Surrogate-model predictions:

ML-r2SCAN+rVV10 run on C4H5FW2O4 (space group P21/c, No. 14) finished: effective mass (holes) = 5 m_e
ML-r²SCAN run on Ba3Bi2F12 (space group P3m1) finished: effective mass (holes) = 7 m_e